# A fitted model's guesses for possibly hypothetical materials

Calculations on non-crystalline Se-Si-Ge-Sb (26 at.% Si, 10 at.% Ge and 6 at.% Sb, balance Se) with ML-DFT-r2SCAN (remark: a learned potential made the glass) yield a static dielectric constant of 9.
Calculations on non-crystalline gallium magnesium oxide (Ga0.85Mg0.15O1.425) with ML-DFT-r2SCAN (remark: a learned potential made the glass) yield a static dielectric constant of 11.
Calculations on non-crystalline aluminum zirconium oxide (Zr/(Al+Zr) = 0.35) with ML-DFT-r2SCAN (remark: a learned potential made the glass) yield a static dielectric constant of 14.
Calculations on amorphous Nb61Ta39 oxide with ML-DFT-r2SCAN (remark: a learned potential made the glass) yield a static dielectric constant of 22.